# Neural-network predictions (not calculations)

Zr3SC2 (space group P6_3/mmc) | ML-r²SCAN | permittivity at 633 nm (ε2): 14